Machine-learning estimates, not calculations

| crystal | space group | case | functional | result |
|---|---|---|---|---|
| α-GaN | - | substitutional Na on the Ga sublattice next to Si in place of one Ga atom | surrogate HSE06 | pair binding energy at total charge -1 1.12 eV |
| hafnon, HfSiO4 | - | complex of F on the O sublattice and substitutional P on the Si site at nearest-neighbour separation | ML-estimated HSE06 | charge-conserving binding energy for F_O(-1) + P_Si(+1) → F_O–P_Si(0) 1.82 eV |
| β-Ga2O3 | - | B_Ga-O_i complex | ML-predicted HSE06 | charge-conserving binding energy for B_Ga(0) + O_i(0) → B_Ga–O_i(0) 0.78 eV |
| m-ZrO2 | - | Si_O-Li_i complex | surrogate HSE06 | charge-conserving binding energy for Si_O(+2) + Li_i(+1) → Si_O–Li_i(+3) 0.1 eV |
| α-Al2O3 | - | Ag-on-Al substitution directly beside the Ge-on-Al substitution | estimated HSE06 | charge-conserving binding energy for Ag_Al(-2) + Ge_Al(-1) → Ag_Al–Ge_Al(-3) -0.49 eV |
| germanium | - | Zn on the Ge sublattice paired with In on the Ge sublattice at nearest-neighbour distance | ML-estimated HSE06 | energy lowering upon pairing, In_Ge(-1) + Zn_Ge(-2) + 2 h⁺ → In_Ge–Zn_Ge(-1) 0.06 eV |
| bulk hexagonal BN | - | 1NN complex of As occupying one B site with the Mg-on-B substitution | ML-predicted HSE06 | binding energy (positive if they attract) (between neutral defects) 2.36 eV |
| monoclinic HfO2 | - | vacant Hf site beside La substituting for Hf | surrogate HSE06 | fixed-charge binding energy (q = 0) 1.34 eV |
| rutile GeO2 | P42/mnm | Cu_i interstitial beside arsenic on the oxygen site | surrogate HSE06 | binding energy of the neutral pair 2.54 eV |
| bixbyite Y2O3 | - | Zn replacing an Y atom next to a V_Y vacancy | ML-estimated HSE06 | pair binding energy (Zn_Y(-1) + v_Y(-1) → Zn_Y–v_Y(-2)) 0.77 eV |
| diamond cubic Si | - | Pd on Si's site next to Pd on Si's site | surrogate HSE06 | binding energy (attraction positive) for Pd_Si(-1) + Pd_Si(-1) → Pd_Si–Pd_Si(-2) 1.04 eV |
| HfZrO4 | Pc | La_Hf-Mg_Zr pair, an ordered alloy | ML-estimated HSE06 | complex binding energy, La_Hf(-1) + Mg_Zr(0) → La_Hf–Mg_Zr(-1) 0.94 eV |